Properties predicted by machine learning for possibly hypothetical materials.

Li2ZnSnSe4 (No. 82), lithium-on-zinc antisite (Li_Zn), in the growth that favours it most by ML-r2SCAN with HSE06 band edges (remark: further charges may be stable) => E_form (EF at midgap) 0.25 eV
Sc4Er6O15 (No. 15) by ML-r2SCAN => ΔHf -3.88 eV atom⁻¹